Surrogate-model predictions

With ML-DFT-r2SCAN, we obtain for the (20-1) surface of Sr2Cu2In (space group C2/c) a work function φ of 2.75 eV. Calculations on tin in ruthenium at 700 K with ML-DFT-r2SCAN yield a segregation free energy at grain boundaries (ΔF_seg) of -0.69 eV. Calculations on the gold–germanium anti-site defect pair in Au1 Ge3 Y1 (space group I4mm, No. 107) (charge: 0) with ML-DFT-r2SCAN yield an E_f (close antisite pair) of 0.29 eV. Calculations on Al1 Ba2 Lu2 Mg1 Pt4 (space group P4/nmm, No. 129) with ML-DFT-r2SCAN yield an intraband plasma frequency of 3.25 eV. With ML-DFT-r2SCAN, we obtain for 78.6SrO-15.6Ga₂O₃-5.8TiO₂ glass (mol%) (remark: a learned potential made the glass) an energy of formation per atom of -2.80 eV per atom. Calculations on a TiSi₃/amorphous Al₂O₃ stack, with 7 interfacial O atoms per nm² with ML-DFT-r2SCAN (remark: a learned potential made the glass) yield a work of adhesion Wad for rigid separation of 2.33 J/m². Calculations on the α-W(110)/TlF(100) interface with ML-r2SCAN+rVV10 with HSE06 band edges (remark: this method failed a lab check) yield a Schottky barrier Φn of 0.96 eV. With ML-HSE06 + spin-orbit coupling, we obtain for the Al₀.₀₆₂₅In₀.₉₃₇₅P/In₀.₂₅Al₀.₇₅As₀.₅₆₂₅Sb₀.₄₃₇₅ heterojunction on a (110) Cd₀.₆₂₅Mg₀.₃₇₅S substrate (remark: this method failed a lab check) a valence band discontinuity ΔEv (positive if higher in the first layer) of -0.70 eV.